Estimated by a model fitted to DFT

Calculations on Lu_Zr-Nb_Zr in monoclinic O2Zr with ML-HSE06 yield a pair binding energy for Lu_Zr^{×} + Nb_Zr^{•} → (Lu_Zr–Nb_Zr)^{•} (energy cost of separating the pair) of 0.13 eV.
Calculations on vanadium interstitial migration in polar orthorhombic HfO2 [Pca21] (q = +1) with ML-estimated HSE06 yield a migration barrier of 2.41 eV.